# Approximate values from a learned model for real and hypothetical materials (not calculations)

[ML-r2SCAN with hybrid band edges] 1L WS2 with an a-Y0.6Al0.4O1.5 overlayer (remark: a learned potential made the glass; this method failed a lab check): electron barrier = 2.9 eV
[ML-r2SCAN with hybrid band edges] 4H-SiC with an a-Ho0.7Si0.3O0.37N0.86 overlayer (remark: a learned potential made the glass; this method failed a lab check; 4f levels left out): electron barrier = 0.1 eV
[ML-r2SCAN with hybrid band edges] amorphous Ta0.7Y0.3O2.2 on GaAs (remark: a learned potential made the glass; this method failed a lab check): electron barrier = 1.5 eV
[ML-r2SCAN with hybrid band edges] SiGe3 with an a-YO1.29N0.14 overlayer (remark: a learned potential made the glass; this method failed a lab check): electron barrier = 1.9 eV
[ML-r2SCAN with hybrid band edges] GaN with an a-La0.7B0.3O1.5 overlayer (remark: a learned potential made the glass; this method failed a lab check): electron barrier = 2.2 eV
[ML-r2SCAN with hybrid band edges] 1L WSe2 with an a-In0.6Ti0.4O1.7 overlayer (remark: a learned potential made the glass; this method failed a lab check): electron barrier = -0.5 eV
[ML-r2SCAN with hybrid band edges] amorphous Sc0.6Al0.4O1.5 on 4H-SiC (remark: a learned potential made the glass; this method failed a lab check): electron barrier = 1.0 eV
[ML-r2SCAN with hybrid band edges] amorphous Zn0.6Al0.4O1.2 on 4H-SiC (remark: a learned potential made the glass; this method failed a lab check): electron barrier = -0.8 eV
[ML-r2SCAN with hybrid band edges] amorphous GaBO3 on GaN (remark: a learned potential made the glass; this method failed a lab check): electron barrier = 2.0 eV
[ML-r2SCAN with hybrid band edges] Si with an a-Hf0.6B0.4O1.8 overlayer (remark: a learned potential made the glass; this method failed a lab check): electron barrier = 1.8 eV
[ML-r2SCAN with hybrid band edges] InGaP2 with an a-Be0.7Al0.3O1.5 overlayer (remark: a learned potential made the glass; this method failed a lab check): electron barrier = 3.0 eV
[ML-r2SCAN with hybrid band edges] InGaAs2 with an a-Hf0.8B0.2O1.9 overlayer (remark: a learned potential made the glass; this method failed a lab check): electron barrier = 3.1 eV
[ML-r2SCAN with hybrid band edges] GaN with an a-Sn0.8Sr0.2O1.1N0.47 overlayer (remark: a learned potential made the glass; this method failed a lab check): electron barrier = -0.6 eV
[ML-r2SCAN with hybrid band edges] GaN with an a-Sn0.7Ga0.3O1.85 overlayer (remark: a learned potential made the glass; this method failed a lab check): electron barrier = -1.0 eV
[ML-r2SCAN with hybrid band edges] amorphous Ba0.6Sm0.4O1.2 on 4H-SiC (remark: a learned potential made the glass; this method failed a lab check; 4f levels left out): electron barrier = -0.4 eV
[ML-r2SCAN with hybrid band edges] InGaAs2 with an a-Sc0.7Hf0.3O1.65 overlayer (remark: a learned potential made the glass; this method failed a lab check): electron barrier = 2.8 eV
[ML-r2SCAN with hybrid band edges] Si with an a-Mg0.6Hf0.4O0.85N0.37 overlayer (remark: a learned potential made the glass; this method failed a lab check): electron barrier = 1.2 eV
[ML-r2SCAN with hybrid band edges] amorphous Ta0.7Sr0.3O2.05 on GaN (remark: a learned potential made the glass; this method failed a lab check): electron barrier = 1.7 eV
[ML-r2SCAN with hybrid band edges] amorphous Zr0.7La0.3O1.85 on monolayer WS2 (remark: a learned potential made the glass; this method failed a lab check): electron barrier = 2.4 eV
[ML-r2SCAN with hybrid band edges] 1L MoS2 with an a-HfTiO4 overlayer (remark: a learned potential made the glass; this method failed a lab check): electron barrier = 1.1 eV
[ML-r2SCAN with hybrid band edges] 4H-SiC with an a-La0.7Er0.3O1.5 overlayer (remark: a learned potential made the glass; this method failed a lab check; 4f levels left out): electron barrier = 0.0 eV
[ML-r2SCAN with hybrid band edges] amorphous Pr1O0.91N0.39 on GaN (remark: a learned potential made the glass; this method failed a lab check; 4f levels left out): electron barrier = 0.4 eV
[ML-r2SCAN with hybrid band edges] GaN with an a-WO2 overlayer (remark: a learned potential made the glass; this method failed a lab check): electron barrier = 0.9 eV
[ML-r2SCAN with hybrid band edges] amorphous Zr0.8La0.2O1.9 on GaN (remark: a learned potential made the glass; this method failed a lab check): electron barrier = 1.5 eV
[ML-r2SCAN with hybrid band edges] 1L WSe2 with an a-Ga0.5Si0.5N1.17 overlayer (remark: a learned potential made the glass; this method failed a lab check): electron barrier = 0.5 eV
[ML-r2SCAN with hybrid band edges] 1L WSe2 with an a-B0.6Nb0.4O1.9 overlayer (remark: a learned potential made the glass; this method failed a lab check): electron barrier = 0.0 eV
[ML-r2SCAN with hybrid band edges] GaN with an a-Si0.6Sr0.4O0.97N0.42 overlayer (remark: a learned potential made the glass; this method failed a lab check): electron barrier = 2.4 eV
[ML-r2SCAN with hybrid band edges] GaN with an a-Hf0.6Zr0.4O1.71N0.19 overlayer (remark: a learned potential made the glass; this method failed a lab check): electron barrier = 1.3 eV
[ML-r2SCAN with hybrid band edges] 4H-SiC with an a-Zr0.8Be0.2O1.8 overlayer (remark: a learned potential made the glass; this method failed a lab check): electron barrier = 0.5 eV
[ML-r2SCAN with hybrid band edges] GaN with an a-Ga0.9Ta0.1O1.6 overlayer (remark: a learned potential made the glass; this method failed a lab check): electron barrier = 0.7 eV
[ML-r2SCAN with hybrid band edges] Si with an a-Al0.5Mg0.5O0.91N0.23 overlayer (remark: a learned potential made the glass; this method failed a lab check): electron barrier = 1.2 eV
[ML-r2SCAN with hybrid band edges] Ga2AsP with an a-Al0.9Mg0.1O0.88N0.38 overlayer (remark: a learned potential made the glass; this method failed a lab check): electron barrier = 1.4 eV